ML-r2SCAN, from the Fermi surface gives Zn4Ga [I4/m] an average plasma frequency ωp of 9.9 eV. ML-r2SCAN gives Cu2AgAu2Al2 intermetallic [C2/m, No. 12] a plasma energy ħω_p of 6.9 eV. ML-r2SCAN predicts that Ni9SbBi2 [P4/mmm] has a plasma energy ħω_p of 3.3 eV. ML-r2SCAN predicts that Y6NiSe5 [C2/m] has a plasma energy ħω_p of 1.4 eV. ML-r2SCAN predicts that DyGe2Bi2Pt3 [I4/mmm] has an unscreened plasma frequency ωp from the r²SCAN functional of 4.4 eV. ML-r2SCAN predicts that Ta14NbMo intermetallic [P4/mmm, No. 123] has a plasma energy ħω_p of 7.5 eV. ML-r2SCAN predicts that La2Li4InAl [P-3m1] has a plasma energy ħω_p of 1.9 eV. ML-r2SCAN predicts that V2FeGe [P42/mmc] has a plasma energy ħω_p of 3.0 eV. ML-r2SCAN gives Al13ZnGa9Ru4 intermetallic [P-1, No. 2] a plasma energy ħω_p of 2.8 eV. ML-r2SCAN predicts that Rh5SnSi [P4/mmm] has a plasma energy ħω_p of 4.6 eV. ML-r2SCAN gives Sc4AuAl12 intermetallic [Im-3m, No. 229] a plasma energy ħω_p of 3.4 eV. ML-r2SCAN gives the zirconium molybdenum carbide Zr3MoC3 [Cmcm, No. 63] a plasma energy ħω_p of 3.0 eV. ML-r2SCAN gives Ni3PtGa2 intermetallic [Pmmn, No. 59] a plasma energy ħω_p of 4.0 eV. ML-r2SCAN gives La8IrNi2Rh intermetallic [P2/m, No. 10] a plasma energy ħω_p of 2.4 eV. ML-r2SCAN predicts that Ge8CoAs2 [Immm, No. 71] has a plasma energy ħω_p of 3.1 eV. ML-r2SCAN gives Fe4GeSiC [P1, No. 1] a plasma energy ħω_p of 1.6 eV. ML-r2SCAN gives Zr2Sc8Pd3Rh6 [P3m1] a plasma energy ħω_p of 3.5 eV. ML-r2SCAN predicts that CePdIn intermetallic [P-62m, No. 189] has a plasma energy ħω_p of 2.4 eV. ML-r2SCAN gives Sr4Mg2Zn3Ag3Sn8 [P-4m2] a plasma energy ħω_p of 4.1 eV. ML-r2SCAN gives Cu2AgAu2 intermetallic [P4/mbm, No. 127] a plasma energy ħω_p of 6.6 eV. ML-r2SCAN+rVV10 gives the barium ruthenium manganese phosphide BaRuMnP [P4/nmm, No. 129] a plasma energy ħω_p of 2.3 eV. ML-r2SCAN gives Zr7Au2In intermetallic [I4/mmm, No. 139] a plasma energy ħω_p of 3.0 eV. ML-r2SCAN gives PdLa intermetallic [P4/mmm, No. 123] a plasma energy ħω_p of 5.5 eV. ML-r2SCAN gives Sr2Rh3Al5 [Ibam] a plasma energy ħω_p of 2.8 eV.